# A fitted model's guesses for real and hypothetical materials (not simulated directly)

With ML-DFT (r2SCAN), we obtain for ordered Zr0.5Ti5.5C3N (Pc) an estimated VBM–CBM gap of 0.0 eV.